However they are worded, all statements below give machine-learned estimates of the named method's results, not calculations or measurements. Some random noise has been added.

The binding energy (positive if they attract) (between neutral defects) that ML-estimated HSE06 assigns to a complex of nitrogen incorporated on the oxygen sublattice and palladium incorporated on the tin sublattice in α-tin monoxide is 0.3 eV.
Going by ML-estimated HSE06, the pairing energy (> 0 is attractive) for neutral defects for Cd on Ga's site next to interstitial B in zinc-blende GaP (F-43m) should be about 2.1 eV.
Modelling a nearest-neighbor V<sub>In</sub>–Br<sub>O</sub> pair in bixbyite In<sub>2</sub>O<sub>3</sub> (Ia-3) with ML-estimated HSE06, one finds that the pairing energy (neutral defects, positive means attraction) is about 5.30 eV.
Based on ML-estimated HSE06, the E_bind (neutral defects, isolated defects minus complex) for a H interstitial defect next to a Pd interstitial defect in rutile SnO2 is estimated at 0.5 eV.
Using ML-estimated HSE06, we find that the binding energy for monolayer WS2 with a single bismuth atom replacing S sitting right next to a single tungsten adatom (remark: all defects neutral) is 1.55 eV.
